Surrogate-model predictions

[ML-predicted r2SCAN+rVV10] LaPb3 (111) (Pm-3m)/PtIn2 (111) (Fm-3m) stack: W_sep = 1.27 J/m²